ML-r2SCAN meta-GGA gives Y2ZnSi3 in Imm2, orthorhombic a shear modulus of 61 GPa.